Calculated results with some random noise added

crystal & space group & case & method & remark & result \\
\hline
sinoite (Si2N2O) & - & P(Si)-P(Si) associate & approximate HSE06 hybrid DFT & - & pairing energy (P(Si)^-1 + P(Si)^+1 → (P(Si)–P(Si))^0, positive means attraction) 1.95 eV \\
alpha-quartz SiO2 & P3221 & Ga on Si's site next to N on O's site & approximate HSE06 hybrid DFT & - & pairing energy (Ga(Si)^-1 + N(O)^0 → (Ga(Si)–N(O))^-1, positive means attraction) 0.57 eV \\
tetragonal ZrO2 & P42/nmc, No. 137 & interstitial Zn (Zn(i)) diffusion, neutral & approximate r2SCAN meta-GGA & The r2SCAN search in the smaller supercell gave a path whose top lies 0.3 eV above this path's highest saddle in that same cell; With this defect the whole of the smaller supercell can distort from the tetragonal structure, and fall in r2SCAN by 1.5 eV; The lowest form's or the saddle's largest moves, in the smaller cell and then in HSE06, add up to over 0.8 Å, so HSE06's value is less sure & 2D migration barrier in the (0 0 1) plane 1.53 eV \\
sapphire (Al2O3) & - & Cl(O)-Hf(Al) associate & approximate HSE06 hybrid DFT & Cl_O–Hf_Al(0) has rearranged away from the named sites; the host may rearrange around Cl_O–Hf_Al(0) & (0/+1) defect level above the top of the valence band 7.4 eV \\
diamond-cubic Ge & Fd-3m, No. 227 & S(Ge) center & approximate HSE06 hybrid DFT & - & (+1/+2) defect level below the bottom of the conduction band 1.01 eV \\
diamond cubic Si & Fd-3m, No. 227 & As(Si)-Zn(Si) associate & approximate HSE06 hybrid DFT & - & pairing energy (Fermi level at the conduction band minimum, positive means attraction) 1.27 eV \\
MgO & Fm-3m & Al on Mg's site next to a vacancy of O & approximate HSE06 hybrid DFT & - & pairing energy (Al(Mg)^+1 + V(O)^+2 → (Al(Mg)–V(O))^+3, positive means attraction) -0.84 eV \\
wurtzite GaN & P63mc, No. 186 & In(Ga)-In(Ga) associate & approximate HSE06 hybrid DFT & - & pairing energy (In(Ga)^0 + In(Ga)^0 → (In(Ga)–In(Ga))^0, positive means attraction) -0.18 eV \\
fcc Pt & Fm-3m, No. 225 & interstitial F (F(i)) diffusion & approximate r2SCAN meta-GGA & - & ΔEm for 3D migration 0.67 eV \\
BN & P63/mmc & Co migration by the interstitial mechanism, hexagonal, charge 0, unpaired electrons: 1 & approximate HSE06 hybrid DFT & - & 2D migration barrier in the (0 0 1) plane 0.14 eV \\
TiN & Fm-3m & P migration by the vacancy mechanism, rock-salt, on N's site, paired with a vacancy of N & approximate r2SCAN meta-GGA & - & ΔEm for 3D migration 3.41 eV \\
4H-SiC & - & Mg(Si)-N(C) associate & approximate HSE06 hybrid DFT & - & pairing energy (Mg(Si)^-2 + N(C)^+1 → (Mg(Si)–N(C))^-1, positive means attraction) 1.8 eV \\
wurtzite BeO & - & F(O)-H(i) associate & approximate HSE06 hybrid DFT & some electrons of F_O–H_i(-4) may be the host's own; F_O–H_i(-4) may not be converged; some electrons of F_O(-3) may be the host's own & pairing energy (Fermi level at the conduction band minimum, positive means attraction) -0.42 eV \\
α-quartz GeO2 & P3121, No. 152 & Y(Ge)-V(O) associate & approximate HSE06 hybrid DFT & a lower state of Y_Ge–v_O(+2) may be missing & (+1/+2) defect level above the top of the valence band 0.97 eV \\
Ga2O3 & C2/m & Ti migration by the interstitial mechanism, β-phase, charge +2 & approximate HSE06 hybrid DFT & In r2SCAN a form with the displaced host atom further from the guest, or the host further rearranged, lies up to 0.2 eV below the lowest compact form; In r2SCAN, at the highest saddle, a mostly filled level lies 0.21 eV above the host's conduction edge, so with that method's gap the defect may not hold this charge there; The program warned of excitonic_instability at the lowest form or on the highest hop, so an electronic state may not be the lowest; At the highest saddle the closed shell isn't the lowest electronic state & migration energy along [0 0 1] 1.77 eV \\
zinc-blende GaAs & F-43m, No. 216 & C(As)-Te(As) associate & approximate HSE06 hybrid DFT & - & pairing energy (Fermi level at the valence band maximum, positive means attraction) 0.2 eV \\
InGaZnO4 & P2/m, No. 10 & Al(Zn)-N(O) associate, chemically ordered alloy & approximate HSE06 hybrid DFT & Al_Zn–N_O(+5) has rearranged away from the named sites; Al_Zn–N_O(+5) may not be converged; the host may rearrange around Al_Zn–N_O(+5) & (+1/+5) defect level above the top of the valence band 1.02 eV \\
o-HfO2 & Pca21, No. 29 & La(Hf) center & approximate HSE06 hybrid DFT & the host may rearrange around La_Hf(+1) & (0/+1) defect level above the top of the valence band -0.14 eV \\
2H-AlN & - & V(N)-H(i) associate & approximate HSE06 hybrid DFT & - & pairing energy (neutral pair from neutral constituents, positive means attraction) 3.94 eV \\
beta-Si3N4 & - & Al(Si)-Mg(Si) associate & approximate HSE06 hybrid DFT & - & pairing energy (Al(Si)^0 + Mg(Si)^-1 → (Al(Si)–Mg(Si))^-1, positive means attraction) 0.34 eV \\
HfZrO4 & Pc & La on Hf's site next to Y on Zr's site, an ordered alloy & approximate HSE06 hybrid DFT & the host may rearrange around La_Hf–Y_Zr(+1) & (0/+1) defect level above the top of the valence band 0.6 eV \\
anatase TiO2 & I41/amd & N on O's site next to N on O's site & approximate HSE06 hybrid DFT & N_O–N_O(+8) has rearranged away from the named sites; N_O–N_O(+8) may not be converged; N_O–N_O(+6) may not be converged; a level of N_O–N_O may be missing & (+6/+8) defect level above the top of the valence band 0.67 eV \\
hexagonal La2O3 & P-3m1, No. 164 & interstitial Mn (Mn(i)) diffusion, +3 charge state, unpaired electrons: 4 & approximate r2SCAN meta-GGA & The lowest form's or the saddle's largest moves, in the smaller cell and then in HSE06, add up to over 0.8 Å, so HSE06's value is less sure & 2D migration barrier in the (0 0 1) plane 1.01 eV \\
2H-WSe2 & - & N(Se)-Ta(W) associate & approximate HSE06 hybrid DFT & - & pairing energy (N(Se)^0 + Ta(W)^-1 + h⁺ → (N(Se)–Ta(W))^0, positive means attraction) 0.36 eV \\